Surrogate-model predictions

We ran estimated HSE06 on Re on Hf's site next to Zr on Hf's site in polar orthorhombic HfO2 and found that its binding energy (Fermi level at mid-gap) is -0.01 eV.